# Machine-learning estimates for known or invented materials (not calculations)

When amorphous ZrO₂ covered by Ag₃Hf, with 4.5 interfacial O atoms per nm² is calculated with ML-r2SCAN meta-GGA (remark: a learned potential made the glass; this method failed a lab check), the effective metal work function is 4.01 eV.

We ran ML-r2SCAN meta-GGA on amorphous HfO₂ covered by crystalline Au₃Cu (remark: a learned potential made the glass; this method failed a lab check) and found that its effective metal work function is 4.88 eV.

When amorphous ZrO₂ covered by crystalline Pb₃WC₄ is calculated with ML-r2SCAN meta-GGA (remark: a learned potential made the glass; this method failed a lab check), the effective metal work function is 4.18 eV.

We ran ML-r2SCAN meta-GGA on amorphous Al₂O₃ covered by crystalline Nb₃Ni, with 4.5 interfacial O atoms per nm² (remark: a learned potential made the glass; this method failed a lab check) and found that its effective metal work function is 4.12 eV.

When amorphous SiO₂ covered by IrPt is calculated with ML-r2SCAN meta-GGA (remark: a learned potential made the glass; this method failed a lab check), the effective metal work function is 5.08 eV.

We ran ML-r2SCAN meta-GGA on amorphous ZrO₂ covered by largely disordered WRh, with 2 interfacial O atoms per nm² (remark: a learned potential made the glass; this method failed a lab check) and found that its effective metal work function is 4.33 eV.

When amorphous ZrO₂ covered by crystalline Hf₃YC₄ is calculated with ML-r2SCAN meta-GGA (remark: a learned potential made the glass; this method failed a lab check), the effective metal work function is 3.64 eV.

When amorphous SiO₂ covered by SrPt is calculated with ML-r2SCAN meta-GGA (remark: a learned potential made the glass; this method failed a lab check), the effective metal work function is 2.95 eV.

When amorphous Al₂O₃ covered by Sb₃Nb is calculated with ML-r2SCAN meta-GGA (remark: a learned potential made the glass; this method failed a lab check), the effective metal work function is 4.70 eV.

We ran ML-r2SCAN meta-GGA on Re3La on amorphous HfSiO4 (remark: a learned potential made the glass; this method failed a lab check) and found that its effective metal work function is 3.73 eV.

When amorphous ZrO₂ covered by largely disordered Hf₃Ba, with 2 interfacial O atoms per nm² is calculated with ML-r2SCAN meta-GGA (remark: a learned potential made the glass; this method failed a lab check), the effective metal work function is 3.44 eV.

We ran ML-r2SCAN meta-GGA on amorphous ZrO₂ covered by crystalline W₃Ru (remark: a learned potential made the glass; this method failed a lab check) and found that its effective metal work function is 4.12 eV.

We ran ML-r2SCAN meta-GGA on amorphous HfO₂ covered by crystalline Nb₃WC₄ (remark: a learned potential made the glass; this method failed a lab check) and found that its effective metal work function is 4.14 eV.

We ran ML-r2SCAN meta-GGA on crystalline HfW on amorphous SiO2 (remark: a learned potential made the glass; this method failed a lab check) and found that its effective metal work function is 3.85 eV.

When crystalline TaTi on amorphous Al2O3 is calculated with ML-r2SCAN meta-GGA (remark: a learned potential made the glass; this method failed a lab check), the effective metal work function is 3.81 eV.

When amorphous HfO₂ covered by crystalline Hf₃Ta, with 4.5 interfacial O atoms per nm² is calculated with ML-r2SCAN meta-GGA (remark: a learned potential made the glass; this method failed a lab check), the effective metal work function is 3.59 eV.